compound, symmetry, system, method, remark, result
monoclinic ordered Cu2Sb1.5P10.5Mo, P21, Mo vacancy defect (Vac_Mo), ML-HSE06, further charges may be stable, transition level above valence band (0/-1) 0.5 eV
monoclinic La6AsSe3S2(11-1) surface, C2/m, -, ML-r2SCAN, -, surface energy 0.9 J/m²
cubic SnAs(210) surface, Fm-3m, -, ML-r2SCAN, -, surface energy 0.5 J/m²
amorphous Si72Bi28 oxide, -, -, ML-r2SCAN+rVV10, a learned potential made the glass, Young's modulus 56 GPa
a-TaScO4 on GaN, -, -, ML-r2SCAN with hybrid band edges, a learned potential made the glass; this method failed a lab check, electron barrier 1.6 eV
monoclinic Ti3CO3, P21/m, -, ML-r2SCAN, -, plasma frequency 2.3 eV
orthorhombic SrMgGe, Pnma, Al replacing Mg (Al_Mg), ML-HSE06, further charges may be stable, transition level above valence band (+1/0) 0.3 eV
cubic BeS, F-43m, Al replacing Be (Al_Be), "an ML model of the study of a defect (r2SCAN, against HSE06's band edges)", further charges may be stable, "defect's formation energy in mid-gap, under the growth that favours it 0.0 eV"
hexagonal Ba4Sr3IClF12, P-6, -, ML-r2SCAN, -, energy of formation -3.9 eV per atom
monoclinic MgCr2Ge4O12, C2, -, ML-r2SCAN+U, -, hole mass 10 m_e
Cd2GeSnP4, I-4, -, ML-r2SCAN, without LO-TO splitting, top optical phonon 367 cm⁻¹
tetragonal Ti3Cu2Ga, P4/mmm, -, ML-r2SCAN, -, shear modulus 59 GPa